Values estimated by a neural network for known or invented materials (not first-principles results)

Calculations on Tl3Cr2Fe2OF10 (space group R3) with ML-r²SCAN+U and HSE06 yield a low-frequency dielectric constant of 15.7.

Calculations on Ca2Mg4B2WN8 (space group Pmn21) with ML-r2SCAN yield a low-frequency dielectric constant of 9.9.

Calculations on Rb12W4S9O9 (space group C2/m) with ML-r2SCAN yield a low-frequency dielectric constant of 5.99.

With ML-r²SCANh, we obtain for YIn(BO3)2 (space group R-3) a low-frequency dielectric constant of 10.5.